Estimates, from a fitted model

Each compound, then its ML-estimated band gap [electron volts]
P₃Rb₅Si | 1.6
Ba2ZnCu2(SO)2 | 2.6
Mg₃Se₉Ta₂ | 1.2
BBiO₂Se | 2.0
LiSe₂Y | 2.9
Li₄.₄₅Al₀.₅₅TeO₆ | 4.9
Sb₁.₈₈As₀.₁₂Se₂S | 1.3
Co₃Dy₆O₂₀Sc₃Zr | 2.5
Rb₂AgAs₀.₁₈P₀.₈₂S₄ | 2.5
GaCuSe₁.₂₅O₀.₇₅ | 1.6
O₃ScTm | 5.9
KNbLi2S4 | 3.0
K₀.₁Cu₀.₉AlSSe | 2.9
Sr8.007Ge1.5323Si0.5108Bi7.949Se24 | 0.8
Cs₀.₂Nd₃.₈Si₃S₁₂ | 3.1
RbTbCd₀.₉Mg₀.₁Te₃ | 1.8